# Approximate values from a learned model for real and hypothetical materials

- Ba2ZnAs2(010) on AlInAs2(100) [zincblende (110)]: ML-r2SCAN+rVV10 (remark: this method failed a lab check) interfacial work of separation 0.66 J/m2
- MnAl6Co2O12 in P3: ML-r2SCAN+U estimated band gap 2.94 eV
- ScNi2(110) on Te2O5(001): ML-r2SCAN+rVV10 (remark: this method failed a lab check) interfacial work of separation 4.01 J/m2
- amorphous Zr39As22S39 (at.%): ML-r2SCAN (remark: a learned potential made the glass) zero-frequency dielectric constant 21.6
- CsPr(CO3)2 in P-1, V_C: ML-HSE06 (remark: further charges may be stable; 4f levels left out) E(0/+1) - E_VBM 1.52 eV
- Na2Sr2In in I4/mmm: ML-r2SCAN ΔH_f -0.19 eV per atom
- amorphous (ZnO)0.588(CaO)0.278(GeO2)0.103(Ga2O3)0.031: ML-r2SCAN+rVV10 (remark: a learned potential made the glass) Young's modulus 81 GPa
- Li(100)/hexagonal BN(0001) contact: ML-r2SCAN+rVV10 with HSE06 band edges (remark: this method failed a lab check) φ_Bn 0.96 eV
- amorphous (MgO)0.74(SiO2)0.26: ML-r2SCAN+rVV10 (remark: a learned potential made the glass) Young's modulus 115 GPa
- interface of Sr0.5Pb0.5Ti0.75Ge0.25O3 with SrHfO3 (substrate: KTaO3(001)): an ML model of a dielectric-dependent hybrid with spin–orbit coupling (remark: this method failed a lab check) hole barrier from Sr0.5Pb0.5Ti0.75Ge0.25O3 into SrHfO3 1.34 eV
- MgSnIn3 in Cmcm, (010) surface: ML-r2SCAN WF 4.06 eV
- WSSe monolayer (S side down) supported on Ir(111): ML-r2SCAN+rVV10 unrelaxed work of separation W_sep 1.19 J/m2
- Ca3PtAu3 in C2/m: ML-r2SCAN estimated band gap 0.00 eV
- HfTiNi3Sb2P in R3m, P and Ti on each other's sites, charge: 0: ML-r2SCAN close anti-site pair energy 3.65 eV
- C6H8CrN8O2S2 in C2/c: ML-HSE06 estimated band gap 2.44 eV
- ordered Sn0.5Ge0.5Te in P6_3mc: ML-HSE06 estimated band gap 0.21 eV